Surrogate-model predictions

ML-predicted r2SCAN+rVV10 run on Pm-3m VRh3(100) on Pmmn RuB2(001) finished: work of separation = 4.8 J/m²
ML-predicted r2SCAN+rVV10 run on PrMg2(111)/ZrTe2(0001) interface finished: work of separation = 1.48 J/m²
ML-predicted r2SCAN+rVV10 run on Fm-3m CaTe(100) on Pm-3m RbCaF3(100) finished: work of separation = 0.76 J/m²
ML-predicted r2SCAN+rVV10 run on Pm-3m ScPd3(111) on R-3 ZnPdF6(01-12) (remark: this method failed a lab check: work of separation) finished: work of separation = 3.87 J/m²
ML-predicted r2SCAN+rVV10 run on CoPt(001)/Sr2ZnN2(110) interface (remark: this method failed a lab check: work of separation) finished: work of separation = 2.33 J/m²
ML-predicted r2SCAN+rVV10 run on P4/mmm FePt(100) on I4/mmm ZrAl3(001) finished: work of separation = 4.16 J/m²
ML-predicted r2SCAN+rVV10 run on Ag(100)/Pt3Si(110) interface finished: work of separation = 2.7 J/m²
ML-predicted r2SCAN+rVV10 run on Mo3Si(111)/MgI2(0001) interface (remark: this method failed a lab check: work of separation) finished: work of separation = 0.79 J/m²